Estimates, from a fitted model

For each compound: ML-estimated band gap [eV]; ML-estimated formation enthalpy [eV/atom]; ML-estimated thermal conductivity [W/(m K)]; ML-estimated atomic volume Ω [Å³]; ML-estimated Young modulus [GPa]
BiBrHg3O4 (P63mc) | 2.4 -0.76 0.80 18.2 46
Yb3Dy3Al4O15 | 4.1 -3.73 4.23 11.8 230
LiNbN2 | 1.8 -1.08 7.6 10.5 220
MnP0.95As0.05Se3 | 2.3 -0.49 6.0 24 43
SmMnCuS3 | 1.9 -1.41 1.10 19.7 80
Ba3F4O5Ti2 | 3.6 -3.66 1.89 14.3 100
Pb0.7Si0.3C | 1.0 0.62 15.5 16.5 140
Sn0.1Ge0.9Se | 1.1 -0.29 0.91 24 42
GdS2Tl | 2.2 -1.66 1.16 26 63
B0.5Cr1.5Te3 | 0.29 -0.29 1.64 24 55
DyAg0.9Cu0.1Te2 | 1.1 -1.02 0.72 29 56
Sc2ZnSe1.45S2.55 | 1.8 -1.76 2.98 22 80
MoO7S2 | 3.0 -1.46 2.59 14.8 29
Pb0.73Hg0.27S | 1.4 -0.42 0.52 25 45
Al0.92Ga0.08As | 2.2 -0.58 24.7 23 100
Ba5Hf4Se13 (I4/mmm) | 1.1 -1.89 0.75 29 73
Ba3Bi4O9 | 2.6 -1.97 1.36 18.5 62
AgLa3PbS7 | 2.1 -1.71 0.81 24 77
Sb0.8As1.2SeO6 | 3.8 -1.22 2.91 14.1 63
Al2Ba3N4 (Pnna) | 2.4 -1.14 1.91 17.7 100
BaAs0.15Er0.85CuSe3 | 1.8 -1.64 0.95 25 67
LiNb0.2V0.8Y0.0076O3 | 2.9 -2.51 2.33 12.0 75
YAlWO6 | 3.9 -3.08 3.90 11.5 210
ZrS0.19Se1.81 | 1.1 -1.53 4.02 25 58